MgGaSiGeO6 (Pbca) by ML-r2SCAN -> electronic part of the relative permittivity (εel) 3.0